Cmcm KDyZnSe3's ML-estimated band gap is 2.56 electron volts.
ML-estimated volume per atom (C2/m Li3Mg2RuO6): 9.00 Å³/atom
The material of interest, Ni2Ag3Rh4, has an ML-estimated thermal conductivity of 55 W/(m K).
entry: NaCu5BrO6F4 | ML-estimated volume per atom | 11.8 Å³
IIRC the ML-estimated maximum zone-centre phonon frequency of CrCuGeSe4 is around 331 cm-1.
Hint: Na2H3Ge3N3O4 has an ML-estimated band gap of 4.90 eV.
The ML-estimated bandgap of Na0.55Cs0.45Ge2P3 at room temperature is 2.30 electron-volts.
Yes — the room-temperature ML-estimated band-gap energy of AgAsSe3 is 1.4 electronvolts.
At ambient conditions the ML-estimated dielectric constant of Sr2CuGe2O7 is 7.5.
Ni7Fe exhibits an ML-estimated enthalpy of formation of 0.06 eV/atom.
Inset: H2PbC2S2N2Br2 (P212121); ML-estimated mean atomic volume = 19.2 Å³.
In the case of Sr2Li3Rh3F16, the room-temperature ML-estimated elastic stiffness c_11 is 80 GPa.